At the ML-r2SCAN+rVV10 level, Im-3m Mo(110) on I4/m Hf5Te4(110) (remark: this method failed a lab check) shows a work per unit area to separate the interface into two free surfaces of 2.40 J m⁻².
At the ML-r2SCAN+rVV10 level, Ra2PrInTe5 [Cmc21] shows a bulk elastic modulus of 31.0 GPa.
At the ML-r2SCAN+rVV10 with HSE06 band edges level, Pd (111) bonded to SiC (11−20) (4H structure) shows a φBn of 1.77 eV.
At the ML-r²SCAN level, Sc20Ni2IrPd6Au3 [I-42m] shows a Drude plasma frequency of 1.47 eV.
According to ML-r²SCAN, Hf2ZrNi3PdAs4 [Pm] has a Drude plasma frequency of 0.99 eV.
According to ML-r2SCAN+rVV10, the orthorhombic Y4C5 (010)/tetragonal Hf3Te2 (001) interface (remark: this method failed a lab check) has a work per unit area to separate the interface into two free surfaces of 0.99 J m⁻².
At the ML-GGA-PBEsol level, MnSn2Bi5Se12 [P-4] shows a room-temperature resistivity of 190 μΩ·cm.
According to ML-r2SCAN+rVV10 with HSE06 band edges, the Au (100)/ML PdSe2 contact (remark: this method failed a lab check) has a φBn of 0.80 eV.
At the ML-r2SCAN+rVV10 level, InScSb2 (100) [P-4m2] shows a surface energy σ of 0.64 J m⁻².
At the ML-r²SCAN level, amorphous N-H-B-Si (26 at.% H, 25 at.% B and 11 at.% Si, balance N, 2.616 g/cm3) (remark: a learned potential made the glass) shows an ε(0) of 7.37.
According to ML-r²SCAN, a film of NiGa on CdSe (000-1) has an interface energy E_int of 0.87 J m⁻².
At the ML-r2SCAN+U+rVV10 on a learned potential's paths level, K vacancy (V_K) diffusion in Cs2KCoCl6 [Immm] (ion charge: 1, path: the easiest) shows a migration barrier of 0.95 eV.